Machine-learning estimates, not calculations

cadmium bromide (0001) [P6_3mc] on MgAl2C2(0001) [P-3m1] was studied in surrogate r2SCAN+rVV10, where its interfacial work of separation equals 0.3 J/m2.